Learned estimates of DFT results for possibly hypothetical materials (not first-principles results).

crystal; space group; method; result
SrAu2InNi; P4/nmm; ML-r²SCAN; √⟨v_F²⟩ 5.74 ×10⁵ m/s
Ti8CrTe10AsO4; Pnma; ML-r2SCAN+rVV10; atomic volume 22.1 Å3/atom
Ba2ClH3; P-3m1; ML-r²SCAN; effective mass of electrons in the (001) plane 0.64 m_e
Al10LaNi2; Cmcm; ML-r²SCAN; αs (opaque sample) 29.7 %
PSeU; I4/mmm; ML-r²SCAN; VLT (10 nm film) 42.3 %
LiSc2GaCoNi; R-3m; ML-r²SCAN; cohesive energy Ec 4.03 eV atom⁻¹
Cu2Ga; Cmcm; ML-r²SCAN; electronic DOS at the Fermi energy 0.242 per eV per atom
Ag3In3Ru6S9Si4Te2; P4/mmm; ML-r2SCAN+rVV10; αs (opaque sample) 59.0 %